Surrogate-model predictions

| Compound | Space group | Case | Method | Remark | Result |
|---|---|---|---|---|---|
| ZnSe | - | migration of the Mn interstitial, 2+ charge state | ML-predicted HSE | - | migration barrier 0.71 eV |
| rutile TiO$_2$ | P4$_2$/mnm, No. 136 | migration of the Bi interstitial, 1+ charge state | ML-predicted r²SCAN | - | migration barrier 1.43 eV |
| monoclinic Ga$_2$O$_3$ | - | Mg–W defect pair (Mg$_\text{Ga}$–W$_\text{Ga}$) | surrogate HSE | shallow levels aren't counted | (-/0) level's depth below the conduction band minimum 0.2 eV |
| GaAs | - | Ba–O defect pair (Ba$_\text{Ga}$–O$_\text{As}$) | ML-HSE | shallow levels aren't counted | (2-/0) level relative to the valence band maximum 1.26 eV |
| zinc-blende ZnS | F$\bar{4}$3m, No. 216 | Sn–Mn defect pair (Sn$_\text{Zn}$–Mn$_\text{i}$) | ML-predicted HSE | shallow levels aren't counted | (3+/4+) level relative to the valence band maximum 0.21 eV |
| HfO$_2$ | Pca2$_1$, No. 29 | La–Mo defect pair (La$_\text{Hf}$–Mo$_\text{Hf}$) | surrogate HSE | - | pair binding energy (positive means attraction) for Fermi level at the conduction band minimum -0.39 eV |
| h-BN | P63/mmc | vacancy of B next to interstitial N | ML-estimated HSE | - | pair binding energy (positive means attraction) for neutral defects 5.01 eV |
| cubic BAs | F-43m | Al on B's site next to Zn on B's site | estimated HSE | - | pair binding energy (positive means attraction) for Fermi level in the middle of the gap -0.08 eV |
| ZnO | - | Cl–Zn defect pair (Cl$_\text{i}$–Zn$_\text{i}$) | estimated HSE | shallow levels aren't counted | (+/3+) level relative to the valence band maximum 2.2 eV |
| MgO | Fm-3m | Ni migration by the interstitial mechanism, rock-salt, charge +1 | ML-r²SCAN | - | migration barrier 0.25 eV |
| ordered ferroelectric Hf$_{0.5}$Zr$_{0.5}$O$_2$ | Pc, No. 7 | migration of the Cu interstitial, 2+ charge state | surrogate r²SCAN | - | migration barrier 1.68 eV |
| 2H-MoS$_2$ | - | In–vacancy defect pair (In$_\text{Mo}$–v$_\text{Mo}$) | ML-estimated HSE | - | pair binding energy (positive means attraction) for In$_\text{Mo}^{2-}$ + v$_\text{Mo}^{-}$ ⇌ (In$_\text{Mo}$–v$_\text{Mo}$)$^{3-}$ 0.3 eV |
| rutile GeO2 | P42/mnm | La on Ge's site next to Ta on Ge's site | ML-predicted HSE | - | pair binding energy (positive means attraction) for La$_\text{Ge}^{0}$ + Ta$_\text{Ge}^{+}$ ⇌ (La$_\text{Ge}$–Ta$_\text{Ge}$)$^{+}$ 0.41 eV |
| θ-Al2O3 | C2/m | Ga on Al's site next to P on Al's site | surrogate HSE | shallow levels aren't counted | (0/2+) level relative to the valence band maximum 4.32 eV |
| GaN | - | Cl–Ga defect pair (Cl$_\text{N}$–Ga$_\text{i}$) | ML-HSE | - | pair binding energy (positive means attraction) for Fermi level at the conduction band minimum 0.68 eV |
| Si | - | Cl–Co defect pair (Cl$_\text{i}$–Co$_\text{i}$) | ML-predicted HSE | shallow levels aren't counted | (0/+) level relative to the valence band maximum 0.67 eV |
| HfSiO$_4$ | I4$_1$/amd, No. 141 | Cl–F defect pair (Cl$_\text{O}$–F$_\text{O}$) | estimated HSE | - | pair binding energy (positive means attraction) for Fermi level at the conduction band minimum 0.28 eV |
| 2H-WSe$_2$ | P6$_3$/mmc, No. 194 | Mg–Li defect pair (Mg$_\text{W}$–Li$_\text{i}$) | surrogate HSE | - | pair binding energy (positive means attraction) for Mg$_\text{W}^{2-}$ + Li$_\text{i}^{+}$ ⇌ (Mg$_\text{W}$–Li$_\text{i}$)$^{-}$ 1.01 eV |
| 4H-SiC | P63mc | Cl on C's site next to Te on Si's site | estimated HSE | - | pair binding energy (positive means attraction) for neutral defects 1.66 eV |
| cubic Y2O3 | Ia-3 | interstitial Be next to interstitial F | ML-predicted HSE | shallow levels aren't counted | (-/+) level's depth below the conduction band minimum 0.96 eV |
| Ge | - | Si–Cl defect pair (Si$_\text{Ge}$–Cl$_\text{i}$) | ML-predicted HSE | - | pair binding energy (positive means attraction) for Si$_\text{Ge}^{0}$ + Cl$_\text{i}^{0}$ ⇌ (Si$_\text{Ge}$–Cl$_\text{i}$)$^{0}$ 0.22 eV |
| α-quartz SiO$_2$ | P3$_2$21, No. 154 | migration of the Sb interstitial, 1+ charge state | ML-HSE | - | migration barrier 0.5 eV |
| wurtzite BeO | P6$_3$mc, No. 186 | F–Ge defect pair (F$_\text{O}$–Ge$_\text{Be}$) | ML-predicted HSE | shallow levels aren't counted | (3-/-) level relative to the valence band maximum 8.41 eV |
| AlN | - | Mn–Zn defect pair (Mn$_\text{Al}$–Zn$_\text{Al}$) | estimated HSE | shallow levels aren't counted | (-/0) level relative to the valence band maximum 1.85 eV |